Neural-network predictions for materials that may not exist

compound  symmetry  functional  result
Mn2O15Y14  R-3m  ML-r²SCAN  universal anisotropy index A^U 0.17
SrIn2Se4  Fd-3m  ML-r2SCAN+rVV10 shifted to the HSE06 gap  energy at which direct absorption first reaches 1 per micrometre 2.3 eV